## TiTe<sub>2</sub> (No. 164)
ML-r2SCAN+D4 results
energy of formation: -0.81 eV per atom

## HfLiBO<sub>4</sub> (No. 82), Vac<sub>B</sub>
ML-DFT-HSE06 results
remark: further charges may be stable
transition level above valence band (0/-1): 2.05 eV

## VCl<sub>3</sub> bilayer
ML-r2SCAN+rVV10 results
remark: this method failed a lab check
work of separation: 0.199 J/m²

## CdGeN<sub>2</sub> (No. 33), cadmium interstitial migration, ion charge: 2, path: the easiest
ML-r2SCAN on a learned potential's paths results
migration barrier: 0.22 eV

## melt-quenched amorphous Al-Sn-Ba-La-O (cation ratio Al:Sn:Ba:La = 66:14:14:6)
ML-r2SCAN+rVV10 results
remark: a learned potential made the glass
Young's modulus: 106 GPa

## PtCdO<sub>3</sub> (No. 161)
ML-DFT-r2SCAN results
static permittivity: 16.2

## crystalline TiScC<sub>2</sub> deposited on amorphous ZrO<sub>2</sub>
ML-DFT-r2SCAN results
remark: a learned potential made the glass
unrelaxed work of separation: 4.29 J/m²

## Rh<sub>2</sub>P(111) on top of CuAlS<sub>2</sub>(101)
ML-r2SCAN+rVV10 results
remark: this method failed a lab check
work of separation: 1.27 J/m²

## Cu<sub>12</sub>Zn<sub>6</sub>AlCa (No. 82)
ML-DFT-r2SCAN results
plasma frequency: 5.12 eV

## melt-quenched amorphous Hf<sub>26.3</sub>Y<sub>7.6</sub>Ca<sub>6</sub>O<sub>40.9</sub>N<sub>19.3</sub>
ML-r2SCAN+rVV10 results
remark: a learned potential made the glass
Young's modulus: 130 GPa

## Tc in Ni at 600 K
ML-DFT-r2SCAN results
free energy of segregation to grain boundaries: -0.22 eV

## In<sub>2</sub>AsP(110) covered by MgIn
ML-r2SCAN with HSE06 band edges results
remark: this method failed a lab check
electron barrier: -0.15 eV

## (001) Ru<sub>3</sub>CoSc<sub>2</sub>B<sub>4</sub> surface (No. 115)
ML-RPBE results
adsorption energy of CO by RPBE: -1.82 eV

## BaLi<sub>2</sub>Sb<sub>2</sub> (No. 139), neutral Vac<sub>Ba</sub>, Ba-rich
ML-DFT-r2SCAN results
defect formation energy: 4.11 eV

## Na3(GeO3)2 (Pnnm)
ML-DFT-r2SCAN results
energy of formation: -1.79 eV per atom

## interface of AlP<sub>0.4375</sub>As<sub>0.5625</sub> with Ga<sub>0.6875</sub>In<sub>0.3125</sub>P on a (001) GaAs substrate
ML-HSE06+SOC results
remark: this method failed a lab check
hole barrier from the first layer into the second: -0.29 eV

## Zr (P63/mmc), dilute Ba solute
ML-DFT-r2SCAN results
heat of solution from its element: 2.42 eV

## interface of Ga<sub>0.25</sub>Al<sub>0.75</sub>N with Mg<sub>0.375</sub>Cd<sub>0.0625</sub>Zn<sub>0.5625</sub>O on a (10−10) ZnO substrate
ML-HSE06+SOC results
remark: this method failed a lab check
electron barrier from the first layer into the second: -0.77 eV

## YRuPO (R3m)
ML-DFT-HSE06 results
estimated band gap: 0.00 eV

## interface of KSb<sub>0.25</sub>Nb<sub>0.75</sub>O<sub>3</sub> with Y<sub>0.5</sub>La<sub>0.5</sub>LuO<sub>3</sub> on a (001) SrTiO<sub>3</sub> substrate
an ML model of a dielectric-dependent hybrid+SOC results
remark: this method failed a lab check
electron barrier from the first layer into the second: 3.95 eV

## La<sub>5</sub>Ge<sub>2</sub>Sn (No. 139)
ML-DFT-r2SCAN results
estimated band gap: 0.00 eV

## (010) BiLiO<sub>2</sub> surface (No. 57)
an ML model of the study of adsorption in HSE06+D4 (starting from r2SCAN's structures) results
adsorption energy of F by HSE06+D4: 1.33 eV

## melt-quenched amorphous S-As (48 at.% As, balance S)
ML-r2SCAN+rVV10 results
remark: a learned potential made the glass
Young's modulus: 15.4 GPa

## ScYF<sub>6</sub> (No. 148), Vac<sub>F</sub>
ML-r2SCAN with HSE06 band edges results
remark: further charges may be stable
transition level above valence band (0/-1): 8.32 eV

## (511) MnS<sub>2</sub> surface (No. 205)
ML-DFT-r2SCAN results
surface energy: 0.55 J/m²

## Sn<sub>4</sub>Rb<sub>3</sub>CsO<sub>6</sub> (No. 194)
ML-DD-r2SCANH with spin-orbit coupling results
estimated band gap: 2.98 eV

## BaGeS<sub>2</sub> (No. 62)
ML-DFT-HSE06 results
estimated band gap: 2.20 eV

## melt-quenched amorphous Ti-Nb-P-O (cation ratio Ti:Nb:P = 45:28:27)
ML-r2SCAN+rVV10 results
remark: a learned potential made the glass
density: 3.61 g/cm³

## amorphous Si<sub>0.9</sub>Al<sub>0.1</sub>O<sub>1.95</sub>/Si interface
ML-r2SCAN with hybrid band edges results
remark: a learned potential made the glass; this method failed a lab check
electron barrier: 3.01 eV

## (0001) ThLaB<sub>4</sub>C<sub>2</sub> surface (No. 166)
ML-r2SCAN+rVV10 results
work function: 2.55 eV

## AlTa<sub>2</sub>Ti<sub>2</sub>C<sub>3</sub> (No. 166), neutral Vac<sub>Al</sub>, Al-rich
ML-DFT-r2SCAN results
defect formation energy: 2.61 eV

## (001) In<sub>2</sub>ScLa surface (No. 225)
ML-DFT-r2SCAN results
work function: 3.35 eV